Estimates from a network trained on simulations for materials that may not exist:

Formula, Functional, Density [g/cm3]
amorphous Al0.32La0.31Mg0.2Ge0.17O1.48, an ML model of a learned potential, 4.38
amorphous Si0.23As0.1S0.67, an ML model of a learned potential, 1.90
amorphous Mg89Y11 oxynitride with 33% N, an ML model of a learned potential, 3.24
amorphous As12Se88, an ML model of a learned potential, 4.11
"amorphous silicon tantalum aluminum oxynitride (Ta/(Si+Ta+Al) = 0.24, Al/(Si+Ta+Al) = 0.07, N/(N+O) = 0.21)", an ML model of a learned potential, 3.75
"amorphous silicon tantalum titanium oxynitride (Ta/(Si+Ta+Ti) = 0.46, Ti/(Si+Ta+Ti) = 0.06, N/(N+O) = 0.07)", an ML model of a learned potential, 4.53
"amorphous silicon scandium titanium tantalum oxynitride (Sc/(Si+Sc+Ti+Ta) = 0.15, Ti/(Si+Sc+Ti+Ta) = 0.08, Ta/(Si+Sc+Ti+Ta) = 0.06, N/(N+O) = 0.37)", an ML model of a learned potential, 3.25
amorphous Si0.45Ta0.39La0.16O2.12, an ML model of a learned potential, 4.94
amorphous Si0.23Se0.77, an ML model of a learned potential, 3.35
amorphous As0.2Sb0.19Se0.61, an ML model of a learned potential, 4.71
amorphous Ga0.06Ge0.29Te0.36Se0.29, an ML model of a learned potential, 4.89
amorphous La50Si44Y6 oxynitride with 27% N, an ML model of a learned potential, 4.97
amorphous Si0.89Sr0.09Mg0.02O1.89, an ML model of a learned potential, 2.41
amorphous Si0.25As0.26S0.49, an ML model of a learned potential, 2.30
amorphous As0.14Sb0.13Te0.27Se0.46, an ML model of a learned potential, 5.04
melt-quenched amorphous Si0.75Y0.14Ta0.11Ox, an ML model of a learned potential, 3.13
"amorphous silicon lanthanum tantalum oxynitride (La/(Si+La+Ta) = 0.44, Ta/(Si+La+Ta) = 0.1, N/(N+O) = 0.37)", an ML model of a learned potential, 5.24
amorphous Ge0.08As0.17Te0.23Se0.52, an ML model of a learned potential, 4.56
amorphous Si66Ta19Al15 oxide, an ML model of a learned potential, 3.16
amorphous La0.43Si0.34Ti0.23O1.78, an ML model of a learned potential, 4.66
amorphous As97Sr3 oxynitride with 27% N, an ML model of a learned potential, 4.00
amorphous Sr0.42Al0.35Si0.23O1.4, an ML model of a learned potential, 3.49
amorphous Sr61Ge18Al17La4 oxide, an ML model of a learned potential, 4.20
"amorphous silicon yttrium oxynitride (Y/(Si+Y) = 0.4, N/(N+O) = 0.4)", an ML model of a learned potential, 3.87